Compound & Space group & System & Method & Remark & Result \\
\hline
SnPbTl$_2$S$_4$ & C2/c & at 300 K & ML-r2SCAN+rVV10 & - & phonon thermal conductivity of the isotopically pure crystal 0.7 W/(m K) \\
NbFeO$_2$F$_4$ & P3m1 & - & ML-r2SCAN+U+rVV10 & - & hole effective mass 6 m₀ \\
Ru$_4$TaYGe$_2$ & I4$_1$/amd & - & ML-r²SCAN & - & shear modulus of elasticity 103 GPa \\
CdZn3Se4 & Pmn21 & - & ML-HSE & - & estimated band-gap energy 2.2 eV \\
Al$_2$HgSe$_4$(301) & I-4 & from the bulk band edges & ML-r²SCAN & - & IP 6.7 eV \\
CdBr$_2$ & C2/m & - & ML-r2SCAN+rVV10 & - & estimated band-gap energy 3.1 eV \\
YCo2Si2 & I4/mmm & - & ML-GGA-PBEsol & - & intrinsic resistivity at 300 K 13 uOhm cm \\
junction between CaSnO$_3$ and LaAl$_{0.5}$Y$_{0.5}$O$_3$ (substrate: SrTiO$_3$(001)) & - & - & an ML model of a dielectric-dependent hybrid+SOC & this method failed a lab check & VBO (CaSnO$_3$ − LaAl$_{0.5}$Y$_{0.5}$O$_3$) -0.8 eV \\
hexagonal BN(0001)/B1 LiF(100) heterostructure & - & - & ML-r2SCAN+rVV10 with HSE06 band edges & - & VBO (BN − LiF) 3.0 eV \\
Y2Sc3S4 & P-3m1 & - & ML-r2SCAN+rVV10 & - & estimated band-gap energy 0.0 eV \\
amorphous 54.7La$_2$O$_3$·16.2Y$_2$O$_3$·29.1SiO$_2$ & - & - & ML-r²SCAN & a learned potential made the glass & ΔE$_f$ -3.5 eV/atom \\
PaK$_2$F$_7$(11-2) & C2/c & from the bulk band edges & ML-r²SCAN & - & IP 9.0 eV \\
Nb3V & P42/n & (201) surface & ML-r2SCAN+rVV10 & - & electron work function 4.0 eV \\
Ta$_2$RaO$_6$ & Cmcm & - & ML-r²SCAN & - & hole effective mass 2.3 m₀ \\
PdS$_2$ monolayer/Sn(101) & - & - & ML-r2SCAN+rVV10 & - & work of adhesion W$_{adh}$ for rigid separation 0.4 J m⁻² \\
hexagonal PbI$_2$(0001) [4H polytype]/rhombohedral Bi$_2$Se$_3$(0001) heterostructure & - & - & ML-r2SCAN+rVV10 with HSE06 band edges & - & VBO (PbI$_2$ − Bi$_2$Se$_3$) -0.7 eV \\
amorphous Si$_{77}$C$_4$N$_{19}$ (mass density 2.203 g cm⁻³) & - & - & ML-r²SCAN & a learned potential made the glass & static relative permittivity 15 \\
monolayer h-BN on Ag(100) & - & - & ML-r2SCAN+rVV10 with HSE06 band edges & this method failed a lab check & n-SBH 2.5 eV \\
Cr$_2$Si$_2$O$_7$ & C2/m & - & ML-r²SCAN & - & estimated band-gap energy 2.5 eV \\
Ca(001) on La2O3(0001) (A-type sesquioxide structure) & - & - & ML-r2SCAN+rVV10 & this method failed a lab check & work of separation 0.8 J m⁻² \\
Ti2GaSe2 & I4/mmm & (001) surface & an ML model of the study of adsorption in HSE06+D4 (starting from r2SCAN's structures) & - & HSE06+D4 adsorption energy of fluorine 0.0 eV \\
amorphous Te37Si19S4Se40 & - & - & ML-r2SCAN+D3 & a learned potential made the glass & estimated bandgap energy with band tails omitted 1.4 eV \\
Al$_2$TeO$_6$ & Pnma & - & ML-HSE & - & estimated band-gap energy 4.7 eV \\
crystalline Zr$_3$Sb deposited on a-HfO$_2$, with 7 interfacial O atoms per nm² & - & - & ML-r²SCAN & a learned potential made the glass; this method failed a lab check & WF_eff 3.6 eV \\
Sn$_2$Ti$_{14}$O$_3$(001) & C2/m & - & ML-r²SCAN & - & electron work function 4.1 eV \\
AuPd$_5$HgCu$_2$Y$_9$ & P-4 & - & ML-r²SCAN & - & estimated band-gap energy 0.0 eV \\
Ca3WSe6 & R3c & - & ML-HSE & without LO-TO splitting & highest phonon wavenumber at q = 0 (without LO–TO splitting) 290 cm⁻¹ \\
AlCr$_8$Zr$_3$ & P3m1 & - & ML-r²SCAN & - & K$_0$ 107 GPa \\
TaLiO$_2$ & P6$_3$/mmc & nitrogen dopant on an oxygen site & ML-r2SCAN with HSE06 band edges & further charges may be stable & (+/0) CTL above the VBM 0.1 eV \\
ScMnLiF$_6$ & P-31c & - & ML-r2SCAN+U and HSE06 & - & total (electronic + ionic) dielectric constant 8 \\
Mg$_2$SrO$_3$ & P-42$_1$m & - & ML-r²SCAN & - & K$_0$ 104 GPa \\
SnSe monolayer/Ni(111) & - & - & ML-r2SCAN+rVV10 with HSE06 band edges & this method failed a lab check & n-SBH 0.6 eV \\